Machine-learning estimates for possibly hypothetical materials (not simulated directly):

ML-r2SCAN with HSE06 band edges predicts that a CaSi/diamond(001) Schottky junction (remark: this method failed a lab check) has an n-type SBH of 4.17 eV. ML-r2SCAN+rVV10 gives TiSiSe3 (C2/m) an estimated E_gap of 0.10 eV. ML-DFT (r2SCAN) predicts that a neutral Ca-site vacancy (V_Ca) in rhombohedral Sc5Ca2C3 (No. 166) (Ca-rich) has a defect formation enthalpy ΔHf of 1.64 eV. ML-r2SCAN with HSE06 band edges gives a Pd2Ga/AlN(10-10) Schottky junction (remark: this method failed a lab check) an n-type SBH of 3.08 eV. ML-DFT (r2SCAN) predicts that SbPTe (Pbca) (at 300 K) has a lattice thermal conductivity κ_pure of isotopically pure material of 1.34 W/m·K. ML-r2SCAN+rVV10 predicts that amorphous Ge26As23Si5S46 (remark: a learned potential made the glass) has an elastic modulus of 25.3 GPa. ML-r2SCAN+rVV10 gives a neutral I-site vacancy (V_I) in tetragonal DyBiI (No. 129) (I-rich) a defect formation enthalpy ΔHf of 2.88 eV. ML-DFT (r2SCAN) gives largely disordered SrAl on top of a-HfO2 (remark: a learned potential made the glass; this method failed a lab check) a gate electrode EWF of 3.27 eV. ML-DFT (r2SCAN) predicts that glassy Si39C37N16O8 (density 2.547 g/cm³) (remark: a learned potential made the glass) has an εs of 10.7. ML-r2SCAN and r2SCAN+rVV10 predicts that tetragonal Mg6InGa3S12 (No. 124) has a clamped-ion dielectric permittivity ε(∞) of 5.15. an ML model of a dielectric-dependent hybrid with spin–orbit coupling predicts that the junction between CaHfO3 and SrHf0.75Zr0.25O3, coherently strained to (001)-oriented PbSnO3 (remark: this method failed a lab check) has a conduction band offset Ec(SrZr0.25Hf0.75O3) − Ec(CaHfO3) of -0.44 eV. ML-r2SCAN+rVV10 predicts that the Mg(10-10)/single-layer WS2 junction has an unrelaxed work of separation W_sep of 0.50 J m-2. ML-DFT (r2SCAN) gives ScAl2F9 (P-3m1) an ε(0) of 5.47. an ML model of a learned potential predicts that glassy 58.6MgO·36.6SiO2·4.7Ta2O5 has a mass density of 3.43 g cm⁻³. ML-r2SCAN+rVV10 with HSE06 band edges gives an orthorhombic GdGaO3(100)/cubic Gd2O3(110) heterostructure (remark: 4f levels left out) a valence band offset Ev(GdGaO3) − Ev(Gd2O3) of -0.69 eV. ML-DFT (r2SCAN) predicts that Nd5La4Te (I4/m) has an electron-phonon resistivity at 300 K of 116 μΩ-cm. ML-r2SCAN+rVV10 gives trigonal zinc diselenide (ZnSe2) (No. 164) (remark: without LO-TO splitting) a highest-frequency Γ mode without LO–TO splitting of 232 cm-1. ML-DFT (r2SCAN) gives the (1 0 3) facet of tetragonal Sc2CuAl (No. 123) a workfunction of 3.63 eV. ML-r2SCAN+U gives tetragonal Sr2PtMoO6 (No. 139) a ΔEf of -2.25 eV atom⁻¹. ML-r2SCAN+rVV10 predicts that P41212 SiO2(001) on Fd-3m YPt2(111) (remark: this method failed a lab check) has an interfacial work of separation of 3.23 J m-2. ML-r2SCANh gives NaCuIn2Te4 (I-42m) a ΔEf of -0.55 eV atom⁻¹. ML-DFT (r2SCAN) predicts that BaLaAlSiO6 (F-43m) has a shear modulus of 133 GPa. ML-r2SCAN+rVV10 gives the (0 1 0) facet of orthorhombic GaSiSb (No. 44) an ionization potential of 4.58 eV. ML-r2SCAN+rVV10 gives glassy As62Sb27Se11 (remark: a learned potential made the glass) a formation energy E_f of 0.08 eV atom⁻¹. ML-r2SCAN+rVV10 gives a neutral S-site vacancy (V_S) in orthorhombic Sr16Ge4TeS7 (No. 36) (S-rich) a defect formation enthalpy ΔHf of 5.25 eV. ML-DFT (r2SCAN) gives the interchange of one Nb atom and one P atom in tetragonal Nb5Ni9As3P3 (No. 129) (charge: 0) a close anti-site pair energy of 2.58 eV. ML-r2SCAN with HSE06 band edges gives a Re/β-Ga2O3(-201) Schottky junction (remark: this method failed a lab check) an n-type SBH of 0.26 eV. ML-DFT (r2SCAN) gives monoclinic La7In6IrAu2 (No. 8) an estimated E_gap of 0.00 eV. ML-r2SCAN+rVV10 gives rhombohedral Ba12Hf3Al2Au (No. 160) an incompressibility of 14.6 GPa. ML-DFT (r2SCAN) predicts that a neutral O-site vacancy (V_O) in cubic Bi12SnO20 (No. 197) (O-rich) has a defect formation enthalpy ΔHf of 2.77 eV. an ML model of the study of adsorption in HSE06 (starting from r2SCAN's structures) gives the (1 0 3) facet of tetragonal ThNi2Si2 (No. 139) an OH adsorption energy (HSE06) of -1.49 eV. ML-r2SCAN with HSE06's shift gives glassy 48WO3·47SiO2·5TiO2 (remark: a learned potential made the glass; this method failed a lab check) an estimated optical band gap (Tauc) of 4.28 eV.